Machine-learning estimates, not calculations

Crystal	Symmetry	System	Theory	Result
SiC	P63mc	P migration by the interstitial mechanism, 4H, charge +5	surrogate r²SCAN	migration barrier 2.82 eV
zinc(II) oxide	-	fluorine substituting for oxygen complexed with an interstitial fluorine atom	ML-estimated HSE06	binding energy (positive if bound) for F(O)^+ + F(i)^- → (F(O)–F(i))^0 1.1 eV